Properties predicted by machine learning for real and hypothetical materials (not simulated directly):

ML-r2SCAN with HSE06 band edges run on Cr3Ga on β-Ga2O3(-201) (remark: this method failed a lab check) finished: electron barrier = 0.4 eV
ML-r2SCAN with HSE06 band edges run on ScPd/ZnS (001) Schottky junction (remark: this method failed a lab check) finished: electron barrier = 0.8 eV